monolayer α-In2Se3 (octahedral In down) on Sn(100) | ML-r2SCAN+rVV10 with HSE06 band edges (remark: this method failed a lab check) | n-type barrier height -0.46 eV
monolayer PtTe2 on Hf(0001) | ML-r2SCAN+rVV10 with HSE06 band edges (remark: this method failed a lab check) | n-type barrier height 1.01 eV
monolayer arsenene on Ru(11-20) | ML-r2SCAN+rVV10 with HSE06 band edges (remark: this method failed a lab check) | n-type barrier height 1.05 eV
1L GeS supported on Bi(0001) | ML-r2SCAN+rVV10 with HSE06 band edges (remark: this method failed a lab check) | n-type barrier height 1.06 eV
1L ZrSe3 supported on PdBi2 | ML-r2SCAN+rVV10 with HSE06 band edges (remark: this method failed a lab check) | n-type barrier height 0.41 eV
1L GaSe supported on Mo(100) | ML-r2SCAN+rVV10 with HSE06 band edges (remark: this method failed a lab check) | n-type barrier height 1.61 eV
1L WSSe (S side down) supported on Td-WTe2 | ML-r2SCAN+rVV10 with HSE06 band edges (remark: this method failed a lab check) | n-type barrier height 0.59 eV
monolayer MoS2 on AuAl2(111) | ML-r2SCAN+rVV10 with HSE06 band edges (remark: this method failed a lab check) | n-type barrier height 0.49 eV
1L SnS supported on Sb(0001) | ML-r2SCAN+rVV10 with HSE06 band edges (remark: this method failed a lab check) | n-type barrier height 1.09 eV
1L PdS2 supported on graphite | ML-r2SCAN+rVV10 with HSE06 band edges (remark: this method failed a lab check) | n-type barrier height 0.65 eV
1L PtSe2 supported on Ti(10-11) | ML-r2SCAN+rVV10 with HSE06 band edges (remark: this method failed a lab check) | n-type barrier height 1.68 eV
monolayer PdSe2 on Ti2CCl2 | ML-r2SCAN+rVV10 with HSE06 band edges (remark: this method failed a lab check) | n-type barrier height 1.02 eV
1L GaSe supported on Rh(111) | ML-r2SCAN+rVV10 with HSE06 band edges (remark: this method failed a lab check) | n-type barrier height 1.07 eV
1L BiOCl supported on MoSi2(110) | ML-r2SCAN+rVV10 with HSE06 band edges (remark: this method failed a lab check) | n-type barrier height -0.45 eV
1L MoSi2N4 supported on TiC(100) | ML-r2SCAN+rVV10 with HSE06 band edges (remark: this method failed a lab check) | n-type barrier height 0.77 eV
1L ZrS2 supported on 1T-TaS2 | ML-r2SCAN+rVV10 with HSE06 band edges (remark: this method failed a lab check) | n-type barrier height 0.35 eV
1L PdSe2 supported on TaN(100) | ML-r2SCAN+rVV10 with HSE06 band edges (remark: this method failed a lab check) | n-type barrier height 0.98 eV
monolayer WS2 on Cr(110) | ML-r2SCAN+rVV10 with HSE06 band edges (remark: this method failed a lab check) | n-type barrier height 0.83 eV
1L SnS2 supported on Co(0001) | ML-r2SCAN+rVV10 with HSE06 band edges (remark: this method failed a lab check) | n-type barrier height 0.40 eV
1L MoSSe (Se side down) supported on VS2 | ML-r2SCAN+rVV10 with HSE06 band edges (remark: this method failed a lab check) | n-type barrier height 1.66 eV
1L h-BN supported on ZrSiSe | ML-r2SCAN+rVV10 with HSE06 band edges (remark: this method failed a lab check) | n-type barrier height 3.78 eV
1L BiOBr supported on Bi(01-12) | ML-r2SCAN+rVV10 with HSE06 band edges (remark: this method failed a lab check) | n-type barrier height -0.34 eV
1L MoSSe (S side down) supported on Rh(110) | ML-r2SCAN+rVV10 with HSE06 band edges (remark: this method failed a lab check) | n-type barrier height 0.71 eV
1L HfSe2 supported on ZrSiSe | ML-r2SCAN+rVV10 with HSE06 band edges (remark: this method failed a lab check) | n-type barrier height 0.31 eV